Neural-network predictions for real and hypothetical materials (not first-principles results):

1. BaU2O6 (P4/mmm): ML-r²SCAN+U+rVV10 shear elastic modulus 67 GPa
2. Ni$_5$Fe$_2$Ga$_4$Al$_{13}$La$_6$ (P3m1, trigonal): ML-r²SCAN predicted energy gap 0.00 eV